- triclinic Zr15O29(TeO3) (#1): ML-PBE0 predicted band gap 5.09 eV
- TiNb2Al2 (P4/mbm): ML-r2SCAN intraband plasma frequency 3.50 eV
- a-Ta0.45Si0.35Y0.12Ti0.08Ox: an ML model of a learned potential mass density ρm 4.95 g cm⁻³
- orthorhombic BaSi2O5 (#62), Pm_Ba: ML-r²SCAN with HSE06 band edges (remark: further charges may be stable; 4f levels left out) (+1/0) level relative to the valence band maximum 5.80 eV
- PdHf2O6 (Pnma): ML-r2SCAN shear modulus μ 90 GPa
- amorphous Si0.8La0.2O1.9 on GaN: ML-r²SCAN with hybrid band edges (remark: a learned potential made the glass; this method failed a lab check) conduction band offset (insulator relative to the semiconductor) 3.59 eV
- β-Al0.75In0.5Ga0.75O3/β-Al1.25Ga0.75O3 on β-Ga2O3(001): an ML model of a dielectric-dependent hybrid + spin-orbit coupling (remark: this method failed a lab check) Ec(second layer) - Ec(first layer) 1.03 eV
- triclinic Ag11SbSe6S (#2), absolute temperature 300 K: ML-r2SCAN isotopically pure lattice thermal conductivity 0.286 W/(m·K)
- triclinic MnMoF5 (#1): ML-r²SCAN+U E_f -2.80 eV/atom
- a-Si0.59Al0.36P0.05Ox: ML-r²SCAN+rVV10 (remark: a learned potential made the glass) formation energy E_f -2.99 eV/atom
- Zr4CN3 (R-3m), (01-12) surface: ML-r2SCAN surface energy 2.05 J m⁻²
- La4CuAl3O12 (R-3c): ML-HSE06 predicted band gap 2.72 eV
- rhombohedral Rb3Dy3FeSO6 (#166): ML-HSE06 (remark: 4f levels left out) predicted band gap 2.89 eV
- orthorhombic NaSrHgBi (#38), (120) slab: ML-r²SCAN+rVV10 work function 3.14 eV
- rhombohedral Sr3Ni2O6 (#167), (11-23) slab: an ML model of the study of adsorption in HSE06+D4 (starting from r²SCAN's structures) HSE06-D4 adsorption energy of OH -0.02 eV
- fcc Sc, dilute-limit Pt incorporation: ML-r2SCAN dissolution energy from the elemental solute -2.36 eV
- monolayer SnSe2 on ZrSiSe: ML-r²SCAN+rVV10 work of separation without relaxation 0.25 J m⁻²
- Na4Sc3AlS8 (R-3m): ML-HSE06 static dielectric constant 15.7
- rhombohedral Ca5CdNiSe7 (#160), Mg_Ni: ML-HSE06 (remark: further charges may be stable) (0/−1) level relative to the valence band maximum 2.06 eV
- triclinic Cs3SiSn3Te6 (#2): ML-r²SCAN+rVV10 shear modulus μ 6.0 GPa
- Tl(0001)/LiYF4(112) (scheelite structure) interface: ML-r²SCAN+rVV10 (remark: this method failed a lab check) interface separation energy 0.27 J m⁻²
- tetragonal RbNaS (#129): ML-r²SCAN+rVV10 (remark: without LO-TO splitting) maximum zone-center phonon frequency (no LO-TO splitting) 241 cm^-1
- Fe–W–Lu–Co metallic glass (44 at.% Fe, 30 at.% W, 14 at.% Lu and 12 at.% Co): ML-r2SCAN (remark: a learned potential made the glass) material density 12.48 g cm⁻³
- SrSnO3/KTa0.25Nb0.75O3 heterostructure, coherently strained to (001)-oriented BiScO3: an ML model of a dielectric-dependent hybrid + spin-orbit coupling (remark: this method failed a lab check) Ev(first layer) - Ev(second layer) -0.68 eV
- tetragonal Si2OSeS2 (#118): ML-HSE06 predicted band gap 3.37 eV
- WSSe monolayer (Se side down) in contact with VN(100): ML-r²SCAN+rVV10 work of separation without relaxation 0.51 J m⁻²
- Ag2Ga2SeO3 (C2), Fe on Ga's site: an ML model of the study of a defect (r²SCAN, against HSE06's band edges) (remark: further charges may be stable) ΔHf of the defect at EF = E_VBM + Eg/2 in its most favorable growth limit 0.35 eV
- K2BeHg3Se5 (P-43m), (100) surface: ML-r²SCAN+rVV10 E_vac − E_VBM 5.02 eV
- rhombohedral Rb2Mg(SeO3)2 (#166), (0001) slab: ML-r2SCAN E_vac − E_VBM 4.21 eV
- Ni2HfO4 (P-4m2): ML-r²SCAN+U (remark: without LO-TO splitting) maximum zone-center phonon frequency (no LO-TO splitting) 698 cm^-1
- Ba2FeIrO6 (P-1), (001) surface: ML-r2SCAN surface energy 1.01 J m⁻²
- trigonal ScHfNbO6 (#150), (10-10) slab: ML-r2SCAN E_vac − E_VBM 7.73 eV